Surrogate-model predictions

surrogate r2SCAN+rVV10 run on B(01-12) with a Mo(100) overlayer (remark: this method failed a lab check: work of separation) finished: work of separation W_sep = 4.88 J m⁻²
surrogate r2SCAN+rVV10 run on TmIn3(100) with a Pt5Se4(001) overlayer finished: work of separation W_sep = 2.05 J m⁻²
surrogate r2SCAN+rVV10 run on SrF2(110) with a PdCoO2(01-12) overlayer (remark: this method failed a lab check: work of separation) finished: work of separation W_sep = 0.68 J m⁻²
surrogate r2SCAN+rVV10 run on NaCl(110) with a TaMoN(001) overlayer (remark: this method failed a lab check: work of separation) finished: work of separation W_sep = 0.55 J m⁻²
surrogate r2SCAN+rVV10 run on AuSn(10-10) with a VP(10-10) overlayer finished: work of separation W_sep = 1.33 J m⁻²
surrogate r2SCAN+rVV10 run on ZrW2(111) with a Ti2AlN(0001) overlayer finished: work of separation W_sep = 5.33 J m⁻²
surrogate r2SCAN+rVV10 run on NiMnSb(100) with a ZrRu(100) overlayer finished: work of separation W_sep = 3.89 J m⁻²
surrogate r2SCAN+rVV10 run on V(110) with a LaTe(100) overlayer finished: work of separation W_sep = 1.99 J m⁻²
surrogate r2SCAN+rVV10 run on ilmenite-type CaSnO3(0001) with a Ti2AlC(0001) overlayer (remark: this method failed a lab check: work of separation) finished: work of separation W_sep = 4.15 J m⁻²
surrogate r2SCAN+rVV10 run on Pm-3m Ti3AlC(100) on Fm-3m SnF3(110) (remark: this method failed a lab check: work of separation) finished: work of separation W_sep = 2.23 J m⁻²
surrogate r2SCAN+rVV10 run on P63/mmc Co(10-10) on Pm-3m YPt3(100) finished: work of separation W_sep = 3.51 J m⁻²
surrogate r2SCAN+rVV10 run on I4/mmm La2BiO2(103) on F-43m BeTe(110) (remark: this method failed a lab check: work of separation) finished: work of separation W_sep = 0.75 J m⁻²